ML-r²SCAN+rVV10 with HSE06 band edges predicts that the Pd(100) (Fm$\bar{3}$m)/PbSe(100) (Fm$\bar{3}$m) interface (remark: this method failed a lab check) has an n-SBH of 0.00 eV.
ML-r²SCAN+U+rVV10 gives Nb$_2$VO$_7$ (space group P2$_1$) a predicted band gap of 0.96 eV.
ML-r²SCAN+U predicts that PbNiP$_2$O$_7$ (space group P$\bar{1}$) (remark: without LO-TO splitting) has a highest optical phonon frequency at Γ of 1185 1/cm.
ML-r²SCAN+rVV10 gives the (11-1) surface of Cs2SiO2Te (space group C2/m) an IP of 3.73 eV.
ML-r2SCAN gives S and Ni on each other's sites in Ni$_3$S (space group Pnma) (charge: 0) a site-exchange energy for two neighboring atoms of 3.18 eV.
ML-r²SCAN+rVV10 predicts that SnAs2 (space group R-3m) has a G of 24.2 GPa.
ML-RPBE predicts that a (10$\bar{1}$4)-oriented surface of CrMnSi$_2$ (space group R$\bar{3}$m) has an energy of adsorption of OH (GGA-RPBE) of -0.51 eV.
ML-r²SCAN+rVV10 gives the (112) surface of Cs3Sc2Tl3W3S16 (space group P42/mmc) a surface energy per unit area of 0.28 J/m².
ML-r²SCAN+D3 predicts that non-crystalline gallium-tellurium-sulfur (41 at.% Ga, 38 at.% Te and 21 at.% S) (remark: a learned potential made the glass) has a ΔE$_f$ of -0.42 eV atom⁻¹.
ML-r2SCAN predicts that K$_3$PaF$_8$ (space group I4/mmm) has an effective hole mass of 11.0 m_0.
ML-r2SCAN predicts that In3GaSbP3 (space group R3m) has an average linear thermal expansivity at room temperature of 5.9 ppm/K.
ML-r2SCAN gives CoSnTa2O8 (space group Cmcm) an effective hole mass of 6.9 m_0.
ML-r2SCAN predicts that Nb3Hf on amorphous Al2O3 (remark: a learned potential made the glass; this method failed a lab check) has a metal gate effective work function of 3.78 eV.
ML-r2SCAN gives Sr$_3$ZrF$_{10}$ (space group P$\bar{4}$2$_1$c) an electron band mass of 10.2 m_0.
ML-r2SCAN predicts that Y$_2$Zn$_3$Sn (space group P$\bar{6}$) has a predicted band gap of 0.00 eV.
ML-r²SCAN+rVV10 with HSE06 band edges predicts that substitutional holmium on the zinc site (HoZn) in ZnTe (space group P6$_3$mc) (in the growth environment that most promotes this defect) (remark: further charges may be stable) has a defect formation enthalpy with the Fermi energy at midgap of 1.59 eV.